Within ML-r2SCAN, monoclinic Zn3(PO4)2·H2O (P21/c) is found to have a mh of 5.9 mₑ. Within ML-r2SCAN, triclinic Na3Ag9Sb4O16 (P1) is found to have a mh of 3.18 mₑ.